# Surrogate-model predictions (not simulated directly)

Task: estimate the ML-r2SCAN result for triclinic ZnIBr (P1, No. 1).
Answer: total magnetic moment per atom 0.000 μB/atom

Task: estimate the ML-r2SCAN result for a neutral Nb vacancy in orthorhombic GdNbB4 (Pbam, No. 55) (Nb-rich).
Answer: change in total magnetic moment -0.06 μB

Task: estimate the ML-r2SCAN+rVV10 result for orthorhombic Sr2MnAlTe5 (Cmc21, No. 36).
Answer: cohesive energy E_c 3.74 eV per atom

Q: What does ML-r2SCAN+U give for monoclinic Ca3Ta2Cr11B12O46 (Cm, No. 8)?
A: The net magnetization is 0.344 T.

Task: estimate the ML-r2SCAN result for orthorhombic TiAgNS (Pmc21, No. 26).
Answer: cohesive energy E_c 4.84 eV per atom

Q: What does ML-r2SCAN give for La3NbO7 (Cmmm)?
A: The m_e* along c is 1.17 mₑ.

Q: What does ML-r2SCAN+rVV10 give for orthorhombic Ag2HgGeSe2S2 (Fmm2, No. 42)?
A: The Poisson's coefficient ν is 0.381.

Task: estimate the ML-r2SCAN result for monoclinic NiSnP3 (Cc, No. 9).
Answer: Poisson's coefficient ν 0.254